CsK$_2$SrCl$_5$ in Immm, calculated at 300 K
functional: ML-r2SCAN+rVV10
heat-capacity-weighted anharmonic linewidth (% of frequency): 7.38

La2CoMn2 in Immm
functional: ML-DFT-r2SCAN
figure of merit ρλ along the optimal transport axis: 19.9 ×10⁻¹⁶ Ω m²

Ca$_6$Mg$_{11}$Zn$_2$Ge$_3$Au$_{12}$ in Cmme
functional: ML-DFT-r2SCAN
C$_{11}$: 101 GPa

BaRaTi$_2$O$_6$ in P-1
functional: ML-r2SCAN shifted to the HSE06 gap
predicted onset–gap separation (E$_{onset}$ − E$_{gap}$): 0.177 eV